crystal & space group & system & method & remark & ε(−/0) − E_v [eV] \\
\hline
monoclinic U4Zr3Na8SiO24 & P21 & Al at the Si position (Al_Si) & ML-DFT (r2SCAN) & further charges may be stable & 0.97 \\